# Estimates from a network trained on simulations for materials that may not exist

Formula; Symmetry; Functional; Elastic tensor component C33 [GPa]
La2Pd2Sn; P4/mbm; ML-DFT-r2SCAN; 113
C₁₂H₃₂Cl₂MgN₄O₆; P1̄; ML-r2SCAN+rVV10; 26
CrSn2; P6222; ML-DFT-r2SCAN; 122
Cd7 N9 Nb1 Si2; P2₁/m; ML-DFT-r2SCAN; 207
I1 Na1 Ni1 Se6; P312; ML-DFT-r2SCAN; 29
B2 Cr1 Ti2; P4/mbm; ML-DFT-r2SCAN; 384
Ba2 P4 V1; I4̄2d; ML-DFT-r2SCAN; 83
C11H9CeF2O7; P-1; ML-r2SCAN+rVV10; 44
Cu3 Ge12 La1 Tl6 Zr2; Cm; ML-DFT-r2SCAN; 98
Au5 Ba1 Sn2; Immm; ML-DFT-r2SCAN; 103
Cu2 Ni1 S4 Si1; Fmm2; ML-DFT-r2SCAN; 132
Ga3 Pt1 Si2 Y3; P6̄2m; ML-DFT-r2SCAN; 181
Sr17Mn8Si4Te23O9; Cm; ML-DFT-r2SCAN; 65
Ge2Se5; Pmmn; ML-r2SCAN+U+rVV10; 28
Sr3Tl2Sn2Pd6F30; C2/m; ML-DFT-r2SCAN; 62
Ba1 Ca2 I8 Na2; P2₁/c; ML-r2SCAN+rVV10; 23